# Output of a DFT surrogate for known or invented materials

ML-r2SCAN+rVV10 run on Re3HTe4 (space group C2/m), (110) surface finished: ionisation energy = 5.01 eV
ML-DFT-r2SCAN run on (1 1 -1)-oriented N24Si17Ti surface (space group Pm) finished: ionisation energy = 5.64 eV
ML-r2SCAN+rVV10 run on (1 1 1)-oriented BiK2S4Y surface (space group P2/m) finished: ionisation energy = 4.79 eV
ML-r2SCAN+rVV10 run on AsOBr2F (space group P21/c), (100) surface finished: ionisation energy = 7.82 eV
ML-DFT-r2SCAN run on (1 2 0)-oriented O2Sr surface (space group Pna2_1) finished: ionisation energy = 3.75 eV
ML-r2SCAN+rVV10 run on CsGeTaS5 (space group P-1), (021) surface finished: ionisation energy = 5.59 eV
ML-r2SCAN+rVV10 run on (11-20)-oriented Cr3LuMg2S8 surface (space group R-3m) finished: ionisation energy = 5.66 eV
ML-r2SCAN+U+rVV10 run on (2 1 0)-oriented F6GaLi surface (space group Pna2_1) finished: ionisation energy = 9.98 eV
ML-DFT-r2SCAN run on (1 1 0)-oriented BeS2Zn surface (space group I-42d) finished: ionisation energy = 6.59 eV
ML-r2SCAN+rVV10 run on (2 2 1)-oriented Al6As8MgSi surface (space group P-42m) finished: ionisation energy = 5.41 eV
ML-DFT-r2SCAN run on (1 1 2)-oriented B3BeCsO6 surface (space group P1) finished: ionisation energy = 5.91 eV
ML-DFT-r2SCAN run on (1 0 0)-oriented BaO5RaW surface (space group Pnma) finished: ionisation energy = 5.03 eV